ML-r2SCAN+rVV10 with HSE06 band edges gives InAs(110) covered by ZrCoBi(110) a VBO (ZrCoBi − InAs) of 0.32 eV.